Surrogate-model predictions

[surrogate r2SCAN+rVV10] aluminum(111) on yttrium tantalate (010) (remark: this method failed a lab check: a work of adhesion's change between two substrates): work of separation = 0.8 J/m²
[surrogate r2SCAN+rVV10] hexagonal LaZn₅(0001)/rhombohedral Ba₃Nb₂O₈(0001) junction (remark: this method failed a lab check: work of separation): work of separation = 0.4 J/m²
[surrogate r2SCAN+rVV10] Ir(001) on NbN(001) (rock salt structure) (remark: this method has passed no lab check, and failed one on pairs that react): work of separation = 4.2 J/m²
[surrogate r2SCAN+rVV10] P6/mmm YGa2(10-11) on Pnma CaTiO3(010) (remark: this method failed a lab check: work of separation): work of separation = 1.4 J/m²
[surrogate r2SCAN+rVV10] Fm-3m Al(100) on I4/mmm MoSi2(001): work of separation = 2.4 J/m²
[surrogate r2SCAN+rVV10] tetragonal germanium dioxide (100)/orthorhombic strontium stannate (010) junction: work of separation = 1.1 J/m²